# Surrogate-model predictions for possibly hypothetical materials

[ML-r2SCAN] Ca2ZrTiGe2O10 (space group P-1, No. 2), T = 300 K: percentage of lattice thermal conductivity from wave-like tunnelling = 21
[ML-r2SCAN] CuSb12Ru6Rh2 (space group I4/mmm, No. 139): mass density = 9 g cm⁻³
[ML-r²SCAN+rVV10] C9H13ClNO2P (space group P-1): Poisson's coefficient ν = 0.31
[ML-r2SCAN] Zr6Pd5Zn (space group Immm, No. 71): Fermi-surface rms average of v_F = 3.4 ×10⁵ m/s
[ML-r2SCAN] Co2PdPt3 (space group P4/mmm, No. 123): spin polarization ratio at the Fermi energy (absolute value) = 46 %
[ML-r²SCAN+rVV10 with HSE06 band edges] TaB2(10-12) on tetragonal HfO2(001) (remark: this method failed a lab check): barrier height Φ_Bp = 4.7 eV
[ML-HSE06] La3TeS2F3 (space group Pbcm, No. 57): predicted minimum vertical gap between the valence and conduction bands = 2.0 eV
[ML-r2SCAN] Ti2Sn2O (space group P63/mmc): electronic density of states at the Fermi level N(E_F) = 0.6 per eV per atom